ML-DFT-r2SCAN gives the amorphous SiO2/HfO2 interface modified by an oxide layer of 75 at.% Ac and 25 at.% Sm on a cation basis (remark: a learned potential made the glass; this method failed a lab check; the HfO2 is largely crystalline) a threshold voltage shift ΔVth of -0.575 V.